Calculated results with some random noise added

With approximate HSE06, we obtain for the lutetium-vacancy pair (Lu_Hf–V_O) in baddeleyite-type hafnium(IV) oxide an E_b for (Lu_Hf–V_O) (q = -1) formed from Lu_Hf (q = -1) + V_O (q = 0) (> 0 is attractive) of -0.4 eV.